# A fitted model's guesses

compound	functional	barrier height Φ_Bn [eV]
interface between Au(111) and BaF2(110)	ML-r2SCAN+rVV10 with HSE06 band edges	5.11
interface between Ag(001) and K-terminated KMgF3(001)	ML-r2SCAN+rVV10 with HSE06 band edges	5.30
interface between Ag(001) and BaWO4(001)	ML-r2SCAN+rVV10 with HSE06 band edges	1.94
Ir(001) on Sb2O3(100) (valentinite structure)	ML-r2SCAN+rVV10 with HSE06 band edges	1.70
interface between Ir(001) and Sr2TiO4(001)	ML-r2SCAN+rVV10 with HSE06 band edges	0.70
In(101) on GeO2(110) (rutile structure)	ML-r2SCAN+rVV10 with HSE06 band edges	0.42
interface between Mo(110) and Sr2TiO4(001)	ML-r2SCAN+rVV10 with HSE06 band edges	-0.08
interface between Au(111) and LaInO3(010)	ML-r2SCAN+rVV10 with HSE06 band edges	2.62